Estimates, from a fitted model

# ML-estimated κ_L [W/(m K)]
Fe0.97Ni0.03As, 5.7
PRbZn, 3.91
AgPRb2, 0.89
Al0.27Sb1.73Se0.006, 1.58
PdV2S4 (C2/m), 6.0
trigonal BaBi3SbTe7 (P-3m1), 0.67
monoclinic Na3Sb7 (P2_1/c), 0.70
Ba3As2, 0.77
Rh2Se5Si, 4.49
SbScZr, 8.0
Eu0.96Fe3.97Sb11.94Ru0.03, 1.64
NiSSb2, 3.04
LaNi0.504Pd0.336Bi2.04, 1.24
CaLi2S4Sn, 1.99
cubic Ti0.95Cr0.05GeRu2 (Fm-3m), 9.4
La4Ni4O (Pbam), 2.31
rhombohedral GeSbTi3 (R-3), 4.94
Co0.5Nb0.86Pd0.5Sb, 3.04
orthorhombic As3CeTa (Pbcm), 3.52
OPtSe, 20.3
GeSbTe3, 0.75
FeGeV, 8.6
NaAlS2 (I4/mcm), 2.74
Ce2Li2Na3PSe8, 1.03